Output of a DFT surrogate for real and hypothetical materials (not simulated directly)

Sr7HfZr14O37 (R32), (01-12) surface; ML-RPBE; E_ads of CO (RPBE): -0.5 eV
NbCuZnAl (Pmmm), (013) surface; an ML model of the study of adsorption in HSE06 (starting from r2SCAN+rVV10's structures); energy of adsorption of CO from the Heyd–Scuseria–Ernzerhof (HSE06) functional: -2.3 eV
CuPt7N16 (R-3), (02-21) surface; an ML model of the study of adsorption in HSE06 (starting from r2SCAN's structures); H adsorption energy (HSE06): -0.9 eV
ScGa35N36(11-22) (P3m1, No. 156); an ML model of the study of adsorption in HSE06 (starting from r2SCAN's structures); H adsorption energy (HSE06): -0.9 eV
Pd3Ga(1 1 1) (Pm-3m, No. 221); ML-DFT (r2SCAN); energy of adsorption of COOH (r²SCAN meta-GGA): -1.0 eV
ScMoC2(1 1 3) (Amm2, No. 38); ML-RPBE; E_ads(H) from RPBE: -0.9 eV
Hf2Nb3V2C4(3 1 -1) (C2/m, No. 12); an ML model of the study of adsorption in HSE06+D4 (starting from r2SCAN's structures); HSE06-D4 Ead of O: -3.0 eV
Rh5ReSi12(3 1 -1) (P2/m, No. 10); an ML model of the study of adsorption in HSE06+D4 (starting from r2SCAN's structures); HSE06-D4 Ead of Cl: -1.5 eV
Fe4GePo (Cm), (310) surface; ML-RPBE; E_ads(Cl) from RPBE: -0.9 eV
Ba3CaRhO6(01-12) (R-3c, No. 167); ML-BEEF-vdW, on RPBE's structures; E_ads(H) from BEEF-vdW: -1.0 eV
CsSr2PaO5(1 2 1) (Immm, No. 71); ML-RPBE; E_ads(H) from RPBE: 0.2 eV
Nb7Pt22Zn7(1 1 0) (P4mm, No. 99); ML-DFT (r2SCAN); energy of adsorption of NH3 (r²SCAN meta-GGA): -1.3 eV
Zr3Pt5 (Cmmm), (221) surface; an ML model of the study of adsorption in HSE06+D4 (starting from r2SCAN's structures); ΔE_ads(CO) at the HSE06-D4 level: -1.8 eV
Y4SiN3(11-28) (P63/mmc, No. 194); ML-RPBE; E_ads(N) from RPBE: -1.4 eV
Li4SrPt2(2 1 0) (P42/mnm, No. 136); ML-RPBE; E_ads(H) from RPBE: -0.4 eV
MgMo6S8 (P1), (10-1) surface; ML-RPBE; E_ads(O) from RPBE: 0.3 eV
Mn7Pd3(1 0 -2) (P21/m, No. 11); ML-DFT (r2SCAN); hydrogen adsorption energy calculated with the r²SCAN functional: -0.6 eV
MnCuBe6(1 1 0) (P4/mmm, No. 123); ML-RPBE; E_ads of OH (RPBE): -1.3 eV
Cu2HgBeO5(1 0 2) (C2/m, No. 12); ML-RPBE; E_ads(Cl) from RPBE: 0.3 eV
RbSCN(1 1 2) (Pbcm, No. 57); ML-RPBE; E_ads(H) from RPBE: 1.4 eV
Fe8In(1 0 1) (I4/mmm, No. 139); ML-DFT (r2SCAN); nitrogen adsorption energy calculated with the r²SCAN functional: -1.2 eV
Ta5Bi4(1 1 0) (I4/m, No. 87); an ML model of the study of adsorption in HSE06 (starting from r2SCAN's structures); H adsorption energy (HSE06): -0.2 eV
Fe21Co2B(0001) (R-3m, No. 166); an ML model of the study of adsorption in HSE06 (starting from r2SCAN's structures); energy of adsorption of OH from the Heyd–Scuseria–Ernzerhof (HSE06) functional: -0.8 eV
Ba3Ta2S8(10-11) (R-3m, No. 166); an ML model of the study of adsorption in HSE06 (starting from r2SCAN+rVV10's structures); S adsorption energy (HSE06): 0.6 eV